Machine-learning estimates, not calculations

Crystal; Space group; Case; Theory; Remark; Result
h-BN; P6_3/mmc; complex of Mg on the B site and Ag on the B site; ML-predicted HSE06; shallow levels aren't counted; trap depth Ec − Et (0/−1) 3.54 eV
diamond cubic Si; Fd-3m; complex of a Li interstitial defect and a Cr interstitial defect; ML-estimated HSE06; shallow levels aren't counted; trap depth Ec − Et (+2/+1) 0.51 eV
α-quartz GeO2; -; complex of Ti on the Ge site and Be on the Ge site; estimated HSE06; shallow levels aren't counted; trap depth Ec − Et (+2/+1) 5.34 eV
2H-WS2; -; complex of a Cu interstitial defect and a vacant S site; ML-HSE06; shallow levels aren't counted; trap depth Ec − Et (0/−1) 0.39 eV
monoclinic Ga2O3; -; complex of Zn on the Ga site and Lu on the Ga site; ML-estimated HSE06; shallow levels aren't counted; donor ionization energy (+1/0) 3.52 eV
C-type Y2O3; -; complex of Si on the O site and Be on the Y site; estimated HSE06; shallow levels aren't counted; trap depth Ec − Et (−2/−3) 1.19 eV
low quartz (SiO2); -; complex of a Cr interstitial defect and As on the Si site; estimated HSE06; shallow levels aren't counted; trap depth Ec − Et (+3/+2) 6.89 eV
monoclinic ZrO2; P21/c; Be on Zr's site next to a vacancy of Zr; ML-estimated HSE06; shallow levels aren't counted; trap depth Ec − Et (−1/−2) 3.55 eV
A-type La2O3; -; complex of a vacant O site and As on the O site; ML-estimated HSE06; shallow levels aren't counted; trap depth Ec − Et (−1/−3) 0.26 eV
m-HfO2; -; complex of a Be interstitial defect and Ta on the Hf site; estimated HSE06; shallow levels aren't counted; trap depth Ec − Et (0/−1) 0.54 eV
zincblende AlAs; -; complex of a N interstitial defect and Ag on the Al site; ML-HSE06; shallow levels aren't counted; donor ionization energy (+1/0) 1.9 eV
cubic ZnTe; -; complex of a F interstitial defect and F on the Te site; estimated HSE06; shallow levels aren't counted; trap depth Ec − Et (0/−2) 0.24 eV
4H-SiC; -; complex of Sn on the C site and O on the C site; estimated HSE06; shallow levels aren't counted; trap depth Ec − Et (+2/0) 1.3 eV
MgO; Fm-3m; I on O's site next to interstitial Ni; ML-HSE06; shallow levels aren't counted; trap depth Ec − Et (+2/+1) 2.99 eV
diamond (C); -; complex of substitutional Ge and substitutional Au; ML-predicted HSE06; shallow levels aren't counted; trap depth Ec − Et (0/−1) 3.27 eV
sinoite (Si2N2O); -; complex of Li on the Si site and Al on the Si site; surrogate HSE06; shallow levels aren't counted; trap depth Ec − Et (−3/−4) 2.54 eV